Output of a DFT surrogate for known or invented materials (not simulated directly).

- Na₂SiTe₃ (No. 14): ML-DFT (r2SCAN) m*_DOS,h 1.89 m₀
- CuV₈In₁₅Br₃₂ (No. 8): ML-HSEsol estimated E_gap with SO coupling 1.98 eV
- Mg₄Pd₅Sb₄ (No. 215): ML-r²SCAN+rVV10 solar absorptance at zero transmittance 37.4 %
- Na₇Ti₅O₁₂ (No. 1): ML-r²SCAN+U shifted to the HSE06 gap ideal solar cell efficiency for a 0.5 μm thick absorber with direct absorption only 25.2 %